| compound | symmetry | method | static electronic birefringence |
|---|---|---|---|
| tetragonal BeMg₂P₈Sn₄Zn | I4̄, #82 | ML-r²SCAN+rVV10 shifted to the HSE06 gap | 0.021 |